Rough figures, taken from calculations and perturbed at random.

Note that the approximate HSE06 with spin–orbit coupling hole barrier from the first layer into the second for a GaAs/In<sub>0.25</sub>Al<sub>0.75</sub>As<sub>0.3125</sub>P<sub>0.6875</sub> heterostructure on a (110) GaAs substrate is 0.55 eV.
Modelling a LaAl<sub>0.75</sub>Ga<sub>0.25</sub>O<sub>3</sub>/PbTiO<sub>3</sub> heterostructure on a (001) LaAl<sub>0.75</sub>Ga<sub>0.25</sub>O<sub>3</sub> substrate with approximate dielectric-dependent hybrid with spin–orbit coupling, one finds that the hole barrier from the first layer into the second is -1.6 eV.
The approximate HSE06 with spin–orbit coupling hole barrier from the first layer into the second for In0.0625Al0.0625Ga0.875N/In0.1875Al0.8125N on GaN(0001) (remark: this method failed a lab check: barrier for holes) is about 0.28 eV.
The table lists the approximate HSE06 with spin–orbit coupling hole barrier from the first layer into the second for a SiGe (53.125% Ge)/SiGe (84.375% Ge) heterostructure on a (001) Si<sub>0.25</sub>Ge<sub>0.75</sub> substrate as about -0.51 eV.
Entry for GaAs0.6875Sb0.3125/Al0.3125Ga0.6875As on In0.625Al0.375P(110): approximate HSE06 with spin–orbit coupling hole barrier from the first layer into the second = about 0.54 eV.
The short answer is that the approximate HSE06 with spin–orbit coupling hole barrier from the first layer into the second for a GaN/AlN heterostructure on a (0001) Al<sub>0.875</sub>Ga<sub>0.125</sub>N substrate (remark: this method failed a lab check: barrier for holes) is 0.76 eV.
For In0.5625Al0.4375As0.6875Sb0.3125/In0.25Al0.125Ga0.625As0.1875Sb0.8125 on InAs(110), the approximate HSE06 with spin–orbit coupling hole barrier from the first layer into the second is -0.41 eV.
Turning to a GaAs/HgZnS (31.25% Hg) heterostructure on a (110) GaAs substrate, the approximate HSE06 with spin–orbit coupling hole barrier from the first layer into the second amounts to about 0.89 eV.
